Task: estimate the ML-DFT-r2SCAN result for MnBIr (space group Pnma).
Answer: plasma frequency 2.24 eV

Q: What does ML-DFT-r2SCAN give for the Ca-La-Mg compound CaLa3Mg4 (space group Pmmm)?
A: The plasma frequency is 2.61 eV.

Task: estimate the ML-DFT-r2SCAN result for PtAu2MoO6 (space group Pbcm).
Answer: predicted band gap 0.54 eV

Task: estimate the ML-r2SCAN+rVV10 result for Mo(110)/PbWO4(101) (scheelite structure) (remark: this method failed a lab check).
Answer: work of separation 1.06 J/m²

Q: What does ML-DFT-r2SCAN give for Hf4BCo2 (space group Cmcm)?
A: The phonon-limited resistivity at 300 K is 94 μΩ cm.

Q: What does ML-r2SCAN+rVV10 give for Ta2Ti3Sr2Rb2Cs2O14F2 (space group Fmm2)?
A: The predicted band gap is 2.36 eV.

Task: estimate the ML-r2SCAN with HSE06 band edges result for the point defect Hf_i in hafnium(IV) oxide (space group Pbca) (at the allowed chemical potentials that minimize its formation energy) (remark: further charges may be stable).
Answer: formation energy with Fermi level in mid gap 2.50 eV

Task: estimate the ML-r2SCAN+rVV10 with HSE06 band edges result for Pt3Sn(111) on CaMoO4(001) (scheelite structure).
Answer: electron barrier 0.94 eV

Q: What does ML-DFT-r2SCAN give for Ir2SiO6 (space group P4222)?
A: The shear modulus is 124 GPa.

Task: estimate the ML-r2SCAN+rVV10 and HSE06 result for Fe2ScSbS5 (space group C2/m).
Answer: static dielectric constant 27.4

Task: estimate the ML-DFT-r2SCAN result for crystalline ScWN2 on a-ZrO2 (remark: a learned potential made the glass; this method failed a lab check).
Answer: effective work function 3.62 eV

Q: What does ML-r2SCAN+rVV10 on a learned potential's paths give for Se_i migration in HgCd3Se3S (space group P31m) (path: the easiest)?
A: The migration barrier is 0.29 eV.

Q: What does ML-r2SCAN+rVV10 give for melt-quenched amorphous Ba32Ge40Sb11Te17 (remark: a learned potential made the glass)?
A: The density is 5.29 g/cm³.

Q: What does ML-HSE06 on a learned potential's paths give for barium vacancy migration in InBa2O3Cl (space group P4/nmm) (ion charge: 2, path: the easiest)?
A: The migration barrier is 1.35 eV.

Q: What does ML-DD-RSH-CAM give for the point defect Se_As in Ta4Co5As5 (tantalum cobalt arsenide) (space group I-4) (remark: further charges may be stable)?
A: The transition level above valence band (+1/0) is 1.77 eV.

Task: estimate the ML-r2SCAN+rVV10 result for amorphous Si69Ti16Mg15 oxide (remark: a learned potential made the glass).
Answer: formation energy -3.00 eV/atom